Calculated results with some random noise added

* monoclinic ZrO2, nearest-neighbour pair of Nb at a site normally held by Zr and Si at a site normally held by Zr: approximate HSE06 (remark: some electrons of Nb_Zr–Si_Zr(-2) may be the host's own) association energy for Nb_Zr(-1) + Si_Zr(-1) → Nb_Zr–Si_Zr(-2) 0.19 eV
* 4H-SiC, one F atom in place of a host C atom immediately neighbouring Mg at a site normally held by Si: approximate HSE06 (remark: at or just beyond a band edge in HSE06) ε(+2/+1) above the valence band maximum -0.2 eV
* wurtzite GaN, nearest-neighbour pair of the P-on-N substitution and P occupying one N site: approximate HSE06 energy lowering upon pairing, P_N(+1) + P_N(+1) → P_N–P_N(+2) 1.46 eV
* monoclinic HfO2 [P21/c], Si on the Hf sublattice paired with Nb occupying one Hf site at nearest-neighbour distance: approximate HSE06 neutral complex dissociation energy -0.17 eV
* silicon, B on Si's site next to Zn on Si's site: approximate HSE06 depth of the 0/-1 level below the CBM 0.55 eV
* α-Al2O3 [R-3c], complex of substitutional C on the O sublattice and Ga at an Al site: approximate HSE06 0/-1 level relative to the VBM 3.03 eV
* Hf0.5Zr0.5O2 in hafnia's polar orthorhombic form, with Hf and Zr in alternate (001) planes, La_Zr substitution next to a Mg_Hf substitution: approximate HSE06 (remark: the host may rearrange around La_Zr–Mg_Hf(+1); the host may rearrange around La_Zr–Mg_Hf(0)) transition level above valence band (+1/0) 0.72 eV
* wurtzite AlN, mobile interstitial Si, q = 0: approximate HSE06 migration barrier (within the (0 0 1) plane) 0.75 eV